Machine-learning estimates, not calculations

cubic Nb₃Au (110) covered by tetragonal IrO₂ (100) / surrogate r2SCAN+rVV10 / work of separation per unit area 5.84 J m⁻²
tetragonal BiOCl (001) covered by cubic InP (100) / surrogate r2SCAN+rVV10 / work of separation per unit area 0.23 J m⁻²
I4/mcm CuAl2(110) on P-3m1 MgI2(0001) / surrogate r2SCAN+rVV10 (remark: this method failed a lab check: work of separation) / work of separation per unit area 0.3 J m⁻²
cubic ScAl₃ (100) covered by hexagonal SrAg₅ (101̄0) / surrogate r2SCAN+rVV10 / work of separation per unit area 2.02 J m⁻²